Estimated by a model fitted to DFT

- Sn-terminated orthorhombic perovskite-type strontium stannate (010) covered by iridium(111): estimated r2SCAN+rVV10 (remark: this method failed a lab check: a work of adhesion's change between two substrates) work of separation W_sep 2.13 J m-2
- tantalum nitride (10-10) (P-6m2)/cubic cesium(111): estimated r2SCAN+rVV10 work of separation W_sep 0.9 J m-2
- cubic ScPt3(100)/hexagonal BaAgSb(10-10): estimated r2SCAN+rVV10 (remark: this method failed a lab check: work of separation) work of separation W_sep 1.8 J m-2
- orthorhombic tantalum iridium telluride (001)/hexagonal Ta4AlC3(0001): estimated r2SCAN+rVV10 work of separation W_sep 1.55 J m-2
- hexagonal tungsten mononitride (0001)/hexagonal magnesium(10-11): estimated r2SCAN+rVV10 work of separation W_sep 3.99 J m-2
- hexagonal Hf5Si3(10-11)/cubic potassium telluride (110): estimated r2SCAN+rVV10 (remark: this method failed a lab check: work of separation) work of separation W_sep 0.98 J m-2
- P4/mmm CuAu(101) on Cmcm TiSi2(010): estimated r2SCAN+rVV10 work of separation W_sep 2.86 J m-2
- monoclinic Pt5Se4(001)/hexagonal Zr5Si3(10-10): estimated r2SCAN+rVV10 work of separation W_sep 3.27 J m-2
- cubic titanium nitride (100)/trigonal CaMg2As2(0001): estimated r2SCAN+rVV10 (remark: this method failed a lab check: work of separation) work of separation W_sep 0.81 J m-2
- trigonal silica(01-11)/cubic Ca3SnO(110): estimated r2SCAN+rVV10 work of separation W_sep 2.38 J m-2
- cubic praseodymium nitride (100)/orthorhombic MgTe2O5(001): estimated r2SCAN+rVV10 work of separation W_sep 0.76 J m-2
- hexagonal boron nitride (0001)/monoclinic arsenic triselenide (010): estimated r2SCAN+rVV10 work of separation W_sep 0.25 J m-2